Rough figures, taken from calculations and perturbed at random

- monoclinic HfO2, S_O substitutional defect and Si substituting for Hf side by side: approximate HSE06 (remark: S_O–Si_Hf(+4) has rearranged away from the named sites; a level of S_O–Si_Hf may be missing) transition level below conduction band (+4/0) 3.22 eV